* (311)-oriented cubic YZn4Ag surface in F-43m: ML-r²SCAN+rVV10 surface formation energy 1.38 J/m^2
* Hf(0001)/1L MoTe2: ML-r²SCAN+rVV10 unrelaxed work of adhesion 1.57 J/m^2
* amorphous Si39Zr34N16H11 at 2.580 g/cm³: ML-r2SCAN meta-GGA (remark: a learned potential made the glass) zero-frequency dielectric constant 18.4
* PtGa2 in contact with AlN(000-1): ML-r²SCAN with HSE06 band edges (remark: this method failed a lab check) n-type Schottky barrier height 2.89 eV
* crystalline SbCr electrode on a-ZrO2: ML-r2SCAN meta-GGA (remark: a learned potential made the glass; this method failed a lab check) eWF 4.31 eV
* orthorhombic NiRuIr4 in Pmmm: ML-r2SCAN meta-GGA predicted bandgap 0.00 eV
* Rh(001)/ZrO2(100) (polar orthorhombic hafnia structure) interface: ML-r²SCAN+rVV10 with HSE06 band edges n-type Schottky barrier height 1.98 eV
* P63/mmc GaSe(0001) on C2/m Ga2O3(100): ML-r²SCAN+rVV10 with HSE06 band edges valence band lineup (GaSe measured from Ga2O3) 2.50 eV
* Ba2CaAl2As4 in C2/m, B on Al's site: ML-r²SCAN+rVV10 with HSE06 band edges (remark: further charges may be stable) (0/1-) CTL above the VBM 0.85 eV
* a-Co75Zr13P12: ML-r2SCAN meta-GGA (remark: a learned potential made the glass) volumetric mass density 8.07 g/cc
* orthorhombic Li7NbBr2O9 in Pmma: ML-HSE06 hybrid DFT static dielectric constant ε_0 15.0
* (0001)-oriented rhombohedral LaCdPO surface in R-3m, from the bulk band edges: ML-r²SCAN+U valence band maximum below the vacuum level 3.99 eV
* crystalline NiRh on amorphous ZrO2: ML-r2SCAN meta-GGA (remark: a learned potential made the glass) unrelaxed W_sep 1.50 J/m^2
* a-W65Co5B30: ML-r2SCAN meta-GGA (remark: a learned potential made the glass) volumetric mass density 16.26 g/cc
* CaRu2Ag2 in I4/mmm, neutral Ru vacancy, Ru-rich: ML-r2SCAN meta-GGA formation enthalpy 1.11 eV
* monoclinic BaMg7Se2S4O26 in P2_1: ML-r2SCAN meta-GGA m_e* 1.19 m0